Estimated by a model fitted to DFT

* 3C-Ag(110)/orthorhombic CoAsS(010) stack: estimated r2SCAN+rVV10 (remark: this method failed a lab check: work of separation) work of separation 1.23 J/m²
* Zn(0001) deposited on Si-terminated Mo$_{5}$Si$_{3}$(110): estimated r2SCAN+rVV10 (remark: this method has passed no lab check, and failed one on pairs that react) work of separation 1.82 J/m²
* CrSi2-type NbGe$_{2}$(10-10)/orthorhombic LaAsTe(001) stack: estimated r2SCAN+rVV10 (remark: this method failed a lab check: work of separation) work of separation 1.36 J/m²
* orthorhombic Ti$_{6}$Ge$_{5}$(011)/tetragonal InGaP$_{2}$(112) [zincblende (110)] stack: estimated r2SCAN+rVV10 (remark: this method failed a lab check: work of separation) work of separation 2.22 J/m²
* Co(0001) deposited on PtCoO$_{2}$(11−20): estimated r2SCAN+rVV10 (remark: this method has passed no lab check, and failed one on pairs that react) work of separation 3.13 J/m²
* MgCu2-type YNi$_{2}$(111)/cubic C(111) stack: estimated r2SCAN+rVV10 (remark: this method failed a lab check: work of separation) work of separation 4.74 J/m²
* R-3m Bi4Se3(0001) on F-43m ZnTe(111)B: estimated r2SCAN+rVV10 (remark: this method failed a lab check: work of separation) work of separation 0.4 J/m²
* I4/mmm NbGa3(001) on Fd-3m YNi2(100): estimated r2SCAN+rVV10 work of separation 2.98 J/m²
* cubic RuAl(100)/cubic pyrochlore Ca$_{2}$Ta$_{2}$O$_{7}$(100) stack: estimated r2SCAN+rVV10 (remark: this method failed a lab check: work of separation) work of separation 1.41 J/m²
* cubic TiRu(110)/cubic SiGe(110) stack: estimated r2SCAN+rVV10 (remark: this method failed a lab check: work of separation) work of separation 3.72 J/m²
* orthorhombic Sr$_{2}$Si(100)/orthorhombic SrCaSi(100) stack: estimated r2SCAN+rVV10 work of separation 1.47 J/m²
* Mo(110) on BaF2(111) (fluorite structure): estimated r2SCAN+rVV10 (remark: this method failed a lab check: a work of adhesion's change between two substrates) work of separation 0.67 J/m²
* hexagonal close-packed Lu(10-10)/CsCl-type TbMg(100) stack: estimated r2SCAN+rVV10 work of separation 2.3 J/m²
* P6/mmm AlB2(10-11) on R3m GeTe(11-20): estimated r2SCAN+rVV10 (remark: this method failed a lab check: work of separation) work of separation 0.9 J/m²
* Fddd TiSi2(001) on Pbcm PbO(100): estimated r2SCAN+rVV10 (remark: this method failed a lab check: work of separation) work of separation 0.58 J/m²
* P21/m MoTe2(001) on P21/m Ir4Si5(100): estimated r2SCAN+rVV10 work of separation 1.23 J/m²
* cubic V$_{3}$Sn(111)/cubic Co$_{2}$MnSi(111) stack: estimated r2SCAN+rVV10 work of separation 5.41 J/m²
* P63/mmc Ru(10-10) on P63/mmc Lu(10-11): estimated r2SCAN+rVV10 work of separation 4.59 J/m²
* delafossite PtCoO$_{2}$(0001)/orthorhombic FeSi$_{2}$(201) stack: estimated r2SCAN+rVV10 (remark: this method failed a lab check: work of separation) work of separation 5.49 J/m²
* hcp Er(10-10)/hexagonal MgB$_{2}$(10-10) stack: estimated r2SCAN+rVV10 work of separation 4.26 J/m²
* face-centered cubic Pb(100)/orthorhombic Cd$_{2}$GeAs$_{4}$(001) stack: estimated r2SCAN+rVV10 (remark: this method failed a lab check: work of separation) work of separation 0.55 J/m²
* rhombohedral Ni$_{3}$S$_{2}$(10-11)/cubic Ir(100) stack: estimated r2SCAN+rVV10 work of separation 3.14 J/m²
* Pm-3m Ti3InN(111) on Pm-3m HoMg(110): estimated r2SCAN+rVV10 work of separation 2.72 J/m²
* hexagonal Co(10-10)/orthorhombic SrCaSi(001) stack: estimated r2SCAN+rVV10 (remark: this method failed a lab check: work of separation) work of separation 2.25 J/m²
* Zr(0001) on Ga2O3(100) (β-gallia structure): estimated r2SCAN+rVV10 (remark: this method failed a lab check: a work of adhesion's change between two substrates) work of separation 2.15 J/m²
* cubic CsAu(110)/orthorhombic LaScO$_{3}$(001) stack: estimated r2SCAN+rVV10 work of separation 0.81 J/m²
* tetragonal ZrH$_{2}$(112)/rhombohedral LiRhO$_{2}$(0001) stack: estimated r2SCAN+rVV10 (remark: this method failed a lab check: work of separation) work of separation 1.62 J/m²
* orthorhombic MoGe$_{2}$(001)/B1 MgO(100) stack: estimated r2SCAN+rVV10 (remark: this method failed a lab check: work of separation) work of separation 0.94 J/m²
* hexagonal BaAg$_{5}$(0001)/full-Heusler Co$_{2}$MnSn(111) stack: estimated r2SCAN+rVV10 work of separation 2.55 J/m²
* Pnma Ir2Si(001) on Fm-3m CaF2(110): estimated r2SCAN+rVV10 (remark: this method failed a lab check: work of separation) work of separation 0.91 J/m²
* rhombohedral PtTe(0001)/trigonal MgI$_{2}$(01-11) stack: estimated r2SCAN+rVV10 (remark: this method failed a lab check: work of separation) work of separation 0.25 J/m²
* D8m W$_{5}$Si$_{3}$(100)/orthorhombic Sr$_{2}$Ge(100) stack: estimated r2SCAN+rVV10 (remark: this method failed a lab check: work of separation) work of separation 2.07 J/m²